These calculated values have been blurred a little, so none is exact

crystal & case & theory & depth of the +1/0 level below the CBM [eV] \\
\hline
beta-Ga2O3 & In on Ga's site next to N on O's site & approximate HSE06 & 2.57 \\